# Learned estimates of DFT results for possibly hypothetical materials (not first-principles results)

ML-HSE06 predicts that As2O6S in P2_12_12, orthorhombic has a normal-incidence reflectivity from ε_∞ of 0.076.
ML-r2SCAN gives Al7IrPt2ReTe in P-4, tetragonal an interband contribution to ε_2 at 3 eV of 13.2.